{"compound": "interface of AlSb₀.₉₃₇₅As₀.₀₆₂₅ with In₀.₁₂₅Al₀.₈₇₅As₀.₁₈₇₅Sb₀.₈₁₂₅ on In₀.₀₆₂₅Ga₀.₉₃₇₅Sb(001)", "method": "ML-HSE06 + SOC", "remark": "this method failed a lab check", "E_c(In₀.₁₂₅Al₀.₈₇₅As₀.₁₈₇₅Sb₀.₈₁₂₅) - E_c(AlAs₀.₀₆₂₅Sb₀.₉₃₇₅) [eV]": -0.04}